* Dy3MnNb3FeO15 (#148), Fe and Mn on each other's sites, charge: 0: ML-r2SCAN meta-GGA energy to exchange two nearby atoms 0.2 eV
* AlGaN2(100) (Pmc21) [wurtzite (11-20)]/RbLaO2(10-14) (R-3m) heterojunction: ML-r²SCAN+rVV10 with HSE06 band edges valence offset (film less substrate) 1.5 eV
* MgSbO2Cl (C2): ML-PBE0 static dielectric constant 10
* a-Mg0.69Si0.2Y0.11O1.255: ML-r2SCAN meta-GGA (remark: a learned potential made the glass) estimated gap with tail states 3.9 eV